amorphous K83Mg17 oxide by ML-r²SCAN+rVV10 (remark: a learned potential made the glass) -> volumetric mass density 3.00 g cm⁻³
monolayer ZrS3 on Zn(0001) by ML-r²SCAN+rVV10 with HSE06 band edges (remark: this method failed a lab check) -> Schottky barrier to the conduction band 0.09 eV
Sn₂Nd₂O₇ (space group C2/m, no. 12), (201̄)-oriented surface by ML-DFT-PBEsol (remark: 4f levels left out) -> valence band maximum below the vacuum level 6.28 eV
amorphous Sb26Ge24S50 by ML-r²SCAN+rVV10 (remark: a learned potential made the glass) -> volumetric mass density 4.01 g cm⁻³
AuTiCr8 (space group P4/m) by ML-DFT-r2SCAN -> ΔHf 0.05 eV atom⁻¹
ZnRu₂W (space group Fm3̄m, no. 225) by ML-DFT-r2SCAN -> predicted bandgap 0.00 eV
interface between HfSc and amorphous HfO₂, interfacial oxygen 2 nm⁻² by ML-DFT-r2SCAN (remark: a learned potential made the glass; this method failed a lab check) -> EWF 3.41 eV
interface between Ni₃Mn and amorphous HfO₂ by ML-DFT-r2SCAN (remark: a learned potential made the glass) -> unrelaxed interfacial separation energy per unit area 1.93 J/m2
CoMgOS (space group P6₃mc, no. 186) by ML-DFT-HSE06 -> optical dielectric constant 4.69
Bi₆ULu₆O₂₁ (space group P2₁, no. 4), V_U center by ML-r²SCAN with HSE06 band edges (remark: further charges may be stable) -> (+1/0) thermodynamic transition level above the valence band edge 0.82 eV
Ta₂Sr₃O₈ (space group C2/c, no. 15), (201)-oriented surface by ML-DFT-r2SCAN -> r²SCAN adsorption energy of H 1.13 eV
ZrPdB3 (space group Cmcm) by ML-DFT-r2SCAN -> ωp 3.69 eV
Sr₂TiO₄(001) (K2NiF4 type)–Au(111) interface by ML-r²SCAN+rVV10 with HSE06 band edges -> Schottky barrier to the conduction band 2.09 eV
Ag₃Mg₂ (space group I4/mmm, no. 139), (101)-oriented surface by ML-DFT-r2SCAN -> work function 3.92 eV
BiPbRbO₃ (space group P2₁/m, no. 11) by ML-DFT-HSE06 -> optical dielectric constant 4.11
MoCa₃P₄O₂₀ (space group P1̄, no. 2) by ML-DFT-r2SCAN -> hole effective mass 16.2 mₑ
Zr₈ZnN₄ (space group I4/m, no. 87), (100)-oriented surface by ML-DFT-r2SCAN -> surface energy σ 1.80 J/m2
amorphous Zn81Si19 oxide by ML-DFT-r2SCAN (remark: a learned potential made the glass) -> ε(0) 10.5
FrRbIn6F20 (space group P-1) by ML-DFT-r2SCAN -> hole effective mass 21.4 mₑ
AlMg₂CuS₄ (space group I4̄2m, no. 121), V_Al[0] center, in the aluminum-rich limit by ML-DFT-r2SCAN -> defect formation enthalpy ΔHf 5.45 eV
glassy Si₀.₃₉Hf₀.₃₇Zr₀.₂₄O₂ by ML-DFT-r2SCAN (remark: a learned potential made the glass) -> ε(0) 11.9
a-Fe₀.₆₇Ta₀.₁₅B₀.₁₈ by ML-DFT-r2SCAN (remark: a learned potential made the glass) -> volumetric mass density 9.59 g cm⁻³
Al₃IrTa₂ (space group P4/mmm, no. 123) by ML-DFT-r2SCAN -> shear elastic modulus 101 GPa
fcc Ni(100) with a post-perovskite CaPtO₃(010) overlayer by ML-r²SCAN+rVV10 (remark: this method failed a lab check) -> ideal work of separation (W_sep) 3.07 J/m2